Predictions of a model fitted to DFT for materials that may not exist:

amorphous Zr40.7O14.8N44.4 by ML-r2SCAN+rVV10 (remark: a learned potential made the glass) => density 5.57 g/cm³
amorphous indium-silicon-selenium (12 at.% In, 21 at.% Si and 67 at.% Se) by ML-r2SCAN+rVV10 (remark: a learned potential made the glass) => density 3.96 g/cm³
amorphous B14.9Si11.9Al8.2Zr2.2O62.8 by ML-r2SCAN+rVV10 (remark: a learned potential made the glass) => density 2.38 g/cm³
amorphous Sn19.8Zn9.1Ca8.3In2.4O60.5 by ML-r2SCAN+rVV10 (remark: a learned potential made the glass) => density 5.76 g/cm³
amorphous Si61Fe39 oxide by ML-r2SCAN+rVV10 (remark: a learned potential made the glass) => density 2.95 g/cm³
amorphous Mo71Hf15Ba14 oxide by ML-r2SCAN+rVV10 (remark: a learned potential made the glass) => density 5.35 g/cm³
amorphous indium-silicon-selenium (39 at.% In, 28 at.% Si and 33 at.% Se) by ML-r2SCAN+rVV10 (remark: a learned potential made the glass) => density 5.12 g/cm³
amorphous (HfO$_{2}$)$_{0.57}$(ZnO)$_{0.43}$ by ML-r2SCAN+rVV10 (remark: a learned potential made the glass) => density 8.22 g/cm³
amorphous Si28.7Mg7.4Zr4.9O27.7N31.3 by ML-r2SCAN+rVV10 (remark: a learned potential made the glass) => density 3.23 g/cm³
amorphous iron-zirconium-hafnium-phosphorus (59 at.% Fe, 19 at.% Zr, 6 at.% Hf and 16 at.% P) by ML-r2SCAN meta-GGA (remark: a learned potential made the glass) => density 7.58 g/cm³
amorphous Hf78Y22 oxynitride with 30% N by ML-r2SCAN+rVV10 (remark: a learned potential made the glass) => density 8.81 g/cm³
amorphous arsenic-sulfur (55 at.% As and 45 at.% S) by ML-r2SCAN+rVV10 (remark: a learned potential made the glass) => density 3.49 g/cm³
amorphous Hf18.3Al11.5Y8.4O52.5N9.3 by ML-r2SCAN+rVV10 (remark: a learned potential made the glass) => density 7.04 g/cm³
amorphous Ti27.9Al6.5O65.6 by ML-r2SCAN+rVV10 (remark: a learned potential made the glass) => density 3.81 g/cm³
amorphous gallium-silicon-antimony-tellurium (10 at.% Ga, 21 at.% Si, 6 at.% Sb and 63 at.% Te) by ML-r2SCAN+rVV10 (remark: a learned potential made the glass) => density 4.77 g/cm³
amorphous Al41Zr23Ca19B17 oxide by ML-r2SCAN+rVV10 (remark: a learned potential made the glass) => density 3.52 g/cm³